Surrogate-model predictions (not simulated directly)

Crystal & Symmetry & Functional & Remark & Predicted band gap [eV] \\
\hline
Y₁₄H₃O₁₄F₁₁ & R3 & ML-HSE & - & 5.66 \\
V₂CSe₂ & R3̄m & ML-HSE & - & 0.00 \\
CaAl₂SiN₄ & Pmn2₁ & ML-DD-r²SCANH with spin-orbit coupling & - & 5.56 \\
Pr₉In₇Se₃S₂₁ & Pmn2₁ & ML-HSE & 4f levels left out & 2.08 \\
CsAsSeS5 & Pmn21 & ML-HSE & - & 2.74 \\
yttrium platinum germanide Y₂PtGe₂ & C2/m & ML-HSE & - & 0.00 \\
Bi4O2S4 & P21/c & an ML model of an optimally tuned hybrid & - & 1.87 \\
CaNiGa₃ intermetallic & Cmcm & ML-HSE & - & 0.00 \\
Rb₄GeO₄ & P4₂/n & ML-GW (G0W0 from HSE06) & - & 5.83 \\
C18H16ClSnO & P21 & ML-HSE & - & 3.18 \\
InB₃H₄O₄ & P1̄ & ML-HSE & - & 5.37 \\
lanthanum niobium vanadium oxide La₇Nb₂₄VO₇₂ & P1 & ML-HSE & - & 2.71 \\